Output of a DFT surrogate for real and hypothetical materials (not first-principles results)

When a calcium stannate/La0.5Bi0.5ScO3 heterostructure on a (001) SrTiO3 substrate is calculated with an ML model of a dielectric-dependent hybrid + spin-orbit coupling (remark: this method failed a lab check), the valence band lineup (CaSnO3 measured from La0.5Bi0.5ScO3) is -1.7 eV.
When β-AlGaO3/β-Al0.75In0.25GaO3 on β-Al0.75In0.5Ga0.75O3(010) is calculated with an ML model of a dielectric-dependent hybrid + spin-orbit coupling (remark: this method failed a lab check), the valence band lineup (β-AlGaO3 measured from β-Al0.75In0.25GaO3) is 0.0 eV.
We ran an ML model of a dielectric-dependent hybrid + spin-orbit coupling on CaZrO3/KTaO3 on SrSn0.5Ti0.5O3(001) (remark: this method failed a lab check) and found that its valence band lineup (CaZrO3 measured from KTaO3) is -0.2 eV.
When a K0.5Ag0.5TaO3/AgTa0.5Nb0.5O3 heterostructure on a (001) PbSn0.5Ti0.5O3 substrate is calculated with an ML model of a dielectric-dependent hybrid + spin-orbit coupling (remark: this method failed a lab check), the valence band lineup (K0.5Ag0.5TaO3 measured from AgTa0.5Nb0.5O3) is -0.5 eV.
When a SrSn0.75Ti0.25O3/K0.5Na0.5TaO3 heterostructure on a (001) YLuO3 substrate is calculated with an ML model of a dielectric-dependent hybrid + spin-orbit coupling (remark: this method failed a lab check), the valence band lineup (SrSn0.75Ti0.25O3 measured from K0.5Na0.5TaO3) is -0.3 eV.
We ran an ML model of a dielectric-dependent hybrid + spin-orbit coupling on a PbZr0.25Ge0.75O3/strontium stannate heterostructure on a (001) CaHfO3 substrate (remark: this method failed a lab check) and found that its valence band lineup (PbZr0.25Ge0.75O3 measured from SrSnO3) is 1.5 eV.
When β-Al0.75In0.25GaO3/β-Al0.5Ga1.5O3 on β-Al1.25In0.5Ga0.25O3(001) is calculated with an ML model of a dielectric-dependent hybrid + spin-orbit coupling (remark: this method failed a lab check), the valence band lineup (β-Al0.75In0.25GaO3 measured from β-Al0.5Ga1.5O3) is -0.1 eV.
We ran an ML model of a dielectric-dependent hybrid + spin-orbit coupling on a β-AlIn0.25Ga0.75O3/β-Al0.75In0.5Ga0.75O3 heterostructure on a (−201) β-Al0.75In0.5Ga0.75O3 substrate (remark: this method failed a lab check) and found that its valence band lineup (β-AlIn0.25Ga0.75O3 measured from β-Al0.75In0.5Ga0.75O3) is -0.3 eV.
We ran an ML model of a dielectric-dependent hybrid + spin-orbit coupling on β-AlLuO3/β-AlIn0.25Ga0.75O3 on β-In0.25Ga1.75O3(001) (remark: this method failed a lab check) and found that its valence band lineup (β-AlLuO3 measured from β-AlIn0.25Ga0.75O3) is 0.3 eV.
When a lanthanum indate/Ba0.5Sr0.5TiO3 heterostructure on a (001) LaScO3 substrate is calculated with an ML model of a dielectric-dependent hybrid + spin-orbit coupling (remark: this method failed a lab check), the valence band lineup (LaInO3 measured from Ba0.5Sr0.5TiO3) is -0.2 eV.
We ran an ML model of a dielectric-dependent hybrid + spin-orbit coupling on β-Al0.5In0.5GaO3/β-Al0.25In0.5Ga1.25O3 on β-Al1.25Ga0.75O3(010) (remark: this method failed a lab check) and found that its valence band lineup (β-Al0.5In0.5GaO3 measured from β-Al0.25In0.5Ga1.25O3) is 0.1 eV.
We ran an ML model of a dielectric-dependent hybrid + spin-orbit coupling on β-Al0.25In0.25Ga1.5O3/β-Al1.5Ga0.5O3 on β-Al0.5In0.25Ga1.25O3(001) (remark: this method failed a lab check) and found that its valence band lineup (β-Al0.25In0.25Ga1.5O3 measured from β-Al1.5Ga0.5O3) is 0.3 eV.